Estimates for ideal, clean interfaces

We ran estimated r²SCAN+rVV10 on TaN(112̄0) (P6̄2m) on a ScAl₃(100) substrate and found that its ideal work of separation (W_sep) is 3.2 J/m².